Estimates, from a fitted model

ML-estimated direct gap [electron volts]:
DyRbI$_{4}$ is 3.52
OsTb$_{3}$O$_{7}$ is 1.58
AgSmSrTe$_{3}$ is 1.51
Mg$_{2}$CaP$_{2}$ is 2.92
Ag$_{2}$Zn$_{3}$Ge$_{2}$Se$_{8}$ is 1.80
Ge$_{3}$CoP$_{3}$ is 1.04
Cs$_{2}$AgBiBr$_{3.22}$I$_{2.78}$ (Fm$\bar{3}$m) is 2.25
NClO is 3.74
Eu3Tl2Ge2Se8 is 1.65
CaHoKSe3 is 3.49
MoAl$_{2}$O$_{6}$ is 3.31
Ag$_{3}$NbS$_{3}$Se is 2.72
Si0.059Ge0.926In0.012Sn0.003 is 0.86
HgLi$_{2}$SiSe$_{4}$ is 2.56
CrFeO$_{2}$ is 2.10
CuIN is 2.52